Machine-learning estimates, not calculations

estimated DFT-HSE06 predicts that an Y atom occupying a Hf lattice site neighboring a Be atom occupying a Zr lattice site in HfZrO<sub>4</sub> in Pc, #7 (chemically ordered alloy) has a complex binding energy for (Be<sub>Zr</sub>–Y<sub>Hf</sub>)<sup>•</sup> from Be<sub>Zr</sub><sup>•</sup> + Y<sub>Hf</sub><sup>×</sup> (energy released on pairing) of 1.41 eV.